Output of a DFT surrogate for real and hypothetical materials (not first-principles results)

[ML-r2SCAN meta-GGA] orthorhombic Rh2TeO6 in #64, (311) facet, from the bulk band edges: ionisation energy = 6.24 eV
[ML-HSE06 hybrid DFT] rhombohedral Ca4TiGe3O12 in #148, (0001) facet, from the bulk band edges: ionisation energy = 5.44 eV
[ML-r2SCAN meta-GGA] orthorhombic In2TiTe5 in #62, (001) facet, from the bulk band edges: ionisation energy = 5.08 eV
[ML-r2SCAN meta-GGA] orthorhombic RbSeO2F in #19, (102) facet, from the bulk band edges: ionisation energy = 6.49 eV
[ML-HSE06 hybrid DFT] orthorhombic Mn2SbO2(AsO4) in #62, (103) facet, from the bulk band edges: ionisation energy = 6.51 eV
[ML-HSE06 hybrid DFT] Li4CrPaO6 in C2, (001) surface, from the bulk band edges: ionisation energy = 4.88 eV
[ML-HSE06 hybrid DFT] orthorhombic LiTiNbO5 in #62, (012) facet, from the bulk band edges: ionisation energy = 8.42 eV
[ML-r2SCAN meta-GGA] tetragonal ordered Hf0.5Zr0.5O2 in #115, (110) facet, from the bulk band edges: ionisation energy = 7.23 eV
[ML-HSE06 hybrid DFT] cubic Ba2CdWO6 in #225, (111) facet, from the bulk band edges: ionisation energy = 4.88 eV
[ML-HSE06 hybrid DFT] hexagonal SrCdOS in #186, (10-10) facet, from the bulk band edges: ionisation energy = 5.86 eV
[ML-r²SCAN+rVV10] hexagonal Gd3NiAlS7 in #173, (10-11) facet, from the bulk band edges: ionisation energy = 6.03 eV
[ML-HSE06 hybrid DFT] orthorhombic BaNa4CdSe2S2 in #60, (010) facet, from the bulk band edges: ionisation energy = 4.58 eV